Surrogate-model predictions

crystal; method; remark; work of separation [J/m²]
tetragonal CrO2(100)/hexagonal TiB2(10-12) stack; estimated r²SCAN+rVV10; -; 3.96
I4/mmm TiH2(112) on Fm-3m BaO(100); estimated r²SCAN+rVV10; this method failed a lab check: work of separation; 1.44
cubic YMg(111)/hexagonal Sc2O2S(0001) stack; estimated r²SCAN+rVV10; this method failed a lab check: work of separation; 1.2
cubic K2PtCl6(110)/cubic SiC2N4(110) stack; estimated r²SCAN+rVV10; -; 0.68